Predictions of a model fitted to DFT for possibly hypothetical materials (not simulated directly).

We ran ML-r²SCAN on RaMnSiGeS6 (C2/c) (temperature: 300 K) and found that its lattice thermal conductivity at a crystallite size of 100 nm is 0.78 W/(m·K).
We ran ML-r²SCAN on copper metastannate (C2/c) (temperature: 300 K) and found that its lattice thermal conductivity at a crystallite size of 100 nm is 5.6 W/(m·K).
When ScCuO3 (P-1) (temperature: 300 K) is calculated with ML-r²SCAN+U, the lattice thermal conductivity at a crystallite size of 100 nm is 7.4 W/(m·K).
When AgHg2AsO4 (Pbam) (temperature: 300 K) is calculated with ML-r²SCAN, the lattice thermal conductivity at a crystallite size of 100 nm is 0.94 W/(m·K).
We ran ML-r²SCAN+rVV10 on BaSr2Sb2 (P-3m1) (temperature: 300 K) and found that its lattice thermal conductivity at a crystallite size of 100 nm is 1.39 W/(m·K).
When Ag2ZnSnTe2Se2 (C2) (temperature: 300 K) is calculated with ML-r²SCAN+rVV10, the lattice thermal conductivity at a crystallite size of 100 nm is 0.55 W/(m·K).
We ran ML-r²SCAN on LaMoN3 (Cm) (temperature: 300 K) and found that its lattice thermal conductivity at a crystallite size of 100 nm is 3.74 W/(m·K).
When barium hexafluoropalladate(IV) (P2_1/c) (temperature: 300 K) is calculated with ML-r²SCAN, the lattice thermal conductivity at a crystallite size of 100 nm is 1.08 W/(m·K).
We ran ML-r²SCAN+rVV10 on Na6PtSe4 (P63mc) (at 300 K) and found that its lattice thermal conductivity at a crystallite size of 100 nm is 0.80 W/(m·K).
When MgCl2(SO4)2 (P-1) (temperature: 300 K) is calculated with ML-r²SCAN+U, the lattice thermal conductivity at a crystallite size of 100 nm is 1.43 W/(m·K).
When CaNdCuO3Br (P4/nmm) (temperature: 300 K) is calculated with ML-r²SCAN, the lattice thermal conductivity at a crystallite size of 100 nm is 2.94 W/(m·K).
We ran ML-r²SCAN+rVV10 on Ba3Ca3As4P2 (P-62m) (at 300 K) and found that its lattice thermal conductivity at a crystallite size of 100 nm is 1.47 W/(m·K).